Machine-learning estimates, not calculations

| Compound | Space group | System | Method | Result |
|---|---|---|---|---|
| wurtzite GaN | - | 1NN complex of a single Mn atom replacing Ga with a single Y atom replacing Ga | ML-estimated HSE06 | binding energy of the complex formed via Mn_Ga(0) + Y_Ga(0) → Mn_Ga–Y_Ga(0) 0.24 eV |
| InGaZnO4 | P2/m | W_Ga-W_In pair, an ordered alloy | ML-estimated HSE06 | binding energy (positive if they attract) (W_Ga(+2) + W_In(+2) → W_Ga–W_In(+4)) -0.87 eV |
| ZnTe | - | Ta on Zn moving with a neighbouring V_Zn, q = +1, zinc-blende | surrogate r2SCAN | kinetic barrier to long-range diffusion 1.56 eV |
| bixbyite In2O3 | - | interstitial W [+2] | ML-predicted HSE06 | rate-limiting migration barrier 1.92 eV |